These calculated values have been blurred a little, so none is exact

monoclinic HfO2, Sn_Hf substitutional defect with Sn occupying one Hf site as its nearest neighbour by approximate HSE06 => binding energy (positive if they attract) (Sn_Hf(0) + Sn_Hf(0) → Sn_Hf–Sn_Hf(0)) -0.29 eV
3C-SiC, N on C's site next to a vacancy of Si by approximate HSE06 (remark: v_Si(+1) can rearrange into a lower defect; v_Si can rearrange into a lower defect) => binding energy for E_F pinned at the valence band's top 0.13 eV